Machine-learning estimates, not calculations

ML-r²SCAN run on monoclinic zirconium dioxide, vacancy-mediated B diffusion on the Zr sublattice, net charge -5 finished: migration barrier = 2.23 eV
ML-HSE06 run on θ-aluminum oxide, interstitial Se (Se_i) diffusion, net charge 0 finished: migration barrier = 0.26 eV
estimated r²SCAN run on 4H-silicon carbide, vacancy-mediated W diffusion on the Si sublattice, singly negative finished: migration barrier = 3.87 eV
surrogate r²SCAN run on bcc niobium metal, interstitial B (B_i) diffusion finished: migration barrier = 1.01 eV
ML-r²SCAN run on InP in F-43m, Ti migration by the interstitial mechanism, zinc-blende, charge +1 finished: migration barrier = 1.34 eV
surrogate r²SCAN run on zinc-blende ZnTe, interstitial S (S_i) diffusion, doubly negative finished: migration barrier = 1.24 eV
surrogate r²SCAN run on ordered crystalline IGZO, interstitial B (B_i) diffusion, singly negative finished: migration barrier = 1.61 eV
surrogate HSE06 run on wurtzite zinc(II) oxide, vacancy-mediated Nb diffusion on the Zn sublattice, doubly negative finished: migration barrier = 1.45 eV
ML-predicted HSE06 run on zinc-blende gallium(III) phosphide, vacancy-mediated N diffusion on the P sublattice, triply positive finished: migration barrier = 2.32 eV
ML-r²SCAN run on wurtzite beryllia, vacancy-mediated Nb diffusion on the Be sublattice, doubly negative finished: migration barrier = 2.53 eV
ML-estimated HSE06 run on diamond-cubic carbon, interstitial S (S_i) diffusion, doubly positive finished: migration barrier = 2.67 eV
surrogate HSE06 run on bixbyite indium(III) oxide, interstitial Te (Te_i) diffusion, doubly positive finished: migration barrier = 1.32 eV
surrogate r²SCAN run on bcc molybdenum, vacancy-mediated P diffusion on the Mo sublattice finished: migration barrier = 1.49 eV
ML-estimated r²SCAN run on bixbyite scandia, vacancy-mediated Br diffusion on the O sublattice, singly positive finished: migration barrier = 2.99 eV
ML-estimated HSE06 run on zinc-blende aluminum arsenide, interstitial C (C_i) diffusion, singly negative finished: migration barrier = 1.06 eV
ML-predicted r²SCAN run on rock-salt titanium mononitride, vacancy-mediated Ca diffusion on the Ti sublattice finished: migration barrier = 3.83 eV